compound  theory  remark  unrelaxed work of separation [J/m²]
TaZr–amorphous HfO2 interface  ML-r2SCAN  a learned potential made the glass  3.48
crystalline AlIrN2–amorphous HfO2 interface  ML-r2SCAN  a learned potential made the glass  2.74
Tc3Ca–amorphous Al2O3 interface  ML-r2SCAN  a learned potential made the glass  2.22
LaTc–amorphous HfO2 interface, interfacial oxygen 7 nm⁻²  ML-r2SCAN  a learned potential made the glass  3.14
Ir3Sr–amorphous HfSiO4 interface  ML-r2SCAN  a learned potential made the glass  1.57
CoIr–amorphous ZrO2 interface  ML-r2SCAN  a learned potential made the glass  2.13
crystalline Ti3Cd–amorphous ZrO2 interface, interfacial oxygen 4.5 nm⁻²  ML-r2SCAN  a learned potential made the glass  3.96
crystalline Ti3HfN4–amorphous HfO2 interface  ML-r2SCAN  a learned potential made the glass  2.01
RuNb–amorphous SiO2 interface  ML-r2SCAN  a learned potential made the glass  1.68
MnSi–amorphous HfO2 interface  ML-r2SCAN  a learned potential made the glass  1.39
largely disordered Zr3Ni–amorphous ZrO2 interface  ML-r2SCAN  a learned potential made the glass  4.34
crystalline Ti3Ru–amorphous HfSiO4 interface, interfacial oxygen 4.5 nm⁻²  ML-r2SCAN  a learned potential made the glass  2.65
crystalline Tc3ScN4–amorphous Al2O3 interface  ML-r2SCAN  a learned potential made the glass  1.70
crystalline Ta3Lu–amorphous ZrO2 interface  ML-r2SCAN  a learned potential made the glass  4.24
La–amorphous SiO2 interface  ML-r2SCAN  a learned potential made the glass  3.04
Ca3Cr–amorphous SiO2 interface  ML-r2SCAN  a learned potential made the glass  3.15